Estimates, from a fitted model

Columns: ML-estimated coefficient of thermal conductivity [W/(m K)]; ML-estimated atomic volume [Å³/atom]; ML-estimated bulk modulus [GPa]; ML-estimated Debye temperature [K]; ML-estimated formation enthalpy [eV/at.]
Sb2O2Te 2.6, 19.42, 66, 245, -0.97
ZnIn1.99Ga0.01Te4 1.9, 32.8, 30.9, 181, -0.46
Cd8Sn3Si 17, 24.7, 49.8, 187, 0.00
Cs2TeF6 0.68, 20.7, 15.7, 153, -2.58
Tl6SeBr4 0.32, 33.2, 17.9, 104, -0.74
RbCuF3 2.0, 14.40, 48.5, 303, -2.39
CoInS (Pbca, #61) 5.1, 16.88, 88, 335, -0.43
Ni3SbSe3 12, 17.71, 74, 254, -0.37
ErAgSO 1.8, 16.83, 90, 266, -2.17
BeGeP2 56, 17.40, 93, 554, -0.36
PdCCl8 1.7, 25.9, 9.7, 150, -0.43
NdSc0.06Co0.94O2.985 3.9, 10.78, 173, 467, -2.64
Hf3Ni3O4 9, 11.89, 198, 382, -2.17
RbNbB2S6 1.4, 22.2, 21.9, 232, -0.92
Ta3Cr0.03Co0.99S6 3.6, 17.13, 97, 308, -1.13
MgSe2O6F2 2.6, 14.25, 25.9, 298, -1.49